Calculated results with some random noise added

monoclinic HfO2 (space group P21/c), La on Hf's site next to Si on Hf's site | approximate DFT-HSE06 (remark: some electrons of La_Hf–Si_Hf(-3) may be the host's own; some electrons of Si_Hf(-2) may be the host's own) | pair binding energy for (La<sub>Hf</sub>–Si<sub>Hf</sub>) (q = -3) formed from La<sub>Hf</sub> (q = -1) + Si<sub>Hf</sub> (q = -2) (positive if bound) -0.1 eV
bixbyite In2O3 (space group Ia-3), N on O's site next to Si on In's site | approximate DFT-HSE06 | pair binding energy for (N<sub>O</sub>–Si<sub>In</sub>) (q = +3) formed from N<sub>O</sub> (q = +2) + Si<sub>In</sub> (q = +1) (positive if bound) 0.42 eV